ML antimonene/Ru(0001) | ML-r2SCAN+rVV10 | unrelaxed separation energy per unit area 1.9 J/m²
ML Bi$_{2}$Te$_{3}$/Ta$_{2}$Se | ML-r2SCAN+rVV10 | unrelaxed separation energy per unit area 0.3 J/m²
ML MoSi$_{2}$N$_{4}$/ZrTe$_{2}$ | ML-r2SCAN+rVV10 | unrelaxed separation energy per unit area 0.3 J/m²
monolayer MoTe2 on Ag(111) | ML-r2SCAN+rVV10 | unrelaxed separation energy per unit area 0.8 J/m²
ML WS$_{2}$/IrO$_{2}$(110) | ML-r2SCAN+rVV10 | unrelaxed separation energy per unit area 0.5 J/m²
ML InSe/PdTe$_{2}$ | ML-r2SCAN+rVV10 | unrelaxed separation energy per unit area 0.3 J/m²
ML InSe/Fe(110) | ML-r2SCAN+rVV10 | unrelaxed separation energy per unit area 2.3 J/m²
ML PdS$_{2}$/W(110) | ML-r2SCAN+rVV10 | unrelaxed separation energy per unit area 4.9 J/m²